Machine-learning estimates, not calculations

{"formula": "monoclinic HfO2", "sg": "P21/c", "case": "complex of an As_O substitution and a H atom at an interstitial site", "xc": "surrogate HSE06", "remark": "shallow levels aren't counted", "+4/+2 level relative to the VBM [eV]": 1.76}
{"formula": "4H-SiC", "case": "Cl occupying one C site adjacent to substitutional N on the C site", "xc": "surrogate HSE06", "remark": "shallow levels aren't counted", "position of the 0/-1 level above the VBM [eV]": 3.11}